# Neural-network predictions for real and hypothetical materials (not calculations)

ML-r2SCAN+rVV10 run on LiHf₈NbBi₆Te₇ (Cmcm, orthorhombic) finished: least unscreened plasma energy over polarisations = 1.04 eV